Surrogate-model predictions for materials that may not exist.

When a film of TiSi₂ (111) [Fddd] on Nb₂Se₃ (101̄) is calculated with ML-r²SCAN+rVV10 (remark: this method failed a lab check), the W_sep is 0.65 J m⁻².
When P63/mmc NiAs(10-10) on P4132 Mo3Al2C(110) is calculated with ML-r²SCAN+rVV10 (remark: this method failed a lab check), the W_sep is 2.77 J m⁻².
When a film of SrTiO₃ (100) on TiB₂ (0001), fit 3 is calculated with ML-r²SCAN+rVV10 (remark: this method failed a lab check), the W_sep is 3.34 J m⁻².
We ran ML-r²SCAN+rVV10 on a film of Ba₂SnO₄ (001) on Li₂Se (111) (remark: this method failed a lab check) and found that its W_sep is 0.74 J m⁻².
We ran ML-r²SCAN+rVV10 on a film of Mo₂N (001) on Nb₆Si₅ (110) [Ibam] (remark: this method failed a lab check) and found that its W_sep is 3.53 J m⁻².
We ran ML-r²SCAN+rVV10 on a film of Pr (0001) on MoSe₂ (0001) (remark: this method failed a lab check) and found that its W_sep is 1.32 J m⁻².
When a film of CaCN₂ (112̄0) on BaGeO₃ (001) is calculated with ML-r²SCAN+rVV10 (remark: this method failed a lab check), the W_sep is 0.82 J m⁻².
When a film of Ti₉Se₂ (010) on hexagonal BN (0001) is calculated with ML-r²SCAN+rVV10 (remark: this method failed a lab check), the W_sep is 0.33 J m⁻².
We ran ML-r²SCAN+rVV10 on a film of SrO (100) on orthorhombic perovskite BaTiO₃ (010) (remark: this method failed a lab check) and found that its W_sep is 0.64 J m⁻².
We ran ML-r²SCAN+rVV10 on a film of Mo₂C (010) on Co₂FeAl (110) (remark: this method failed a lab check) and found that its W_sep is 4.28 J m⁻².
We ran ML-r²SCAN+rVV10 on a film of LaZn (100) on SrTiO₃ (100) (remark: this method failed a lab check) and found that its W_sep is 2.72 J m⁻².
We ran ML-r²SCAN+rVV10 on a film of NbIr (110) on NbP (001) (remark: this method failed a lab check) and found that its W_sep is 5.02 J m⁻².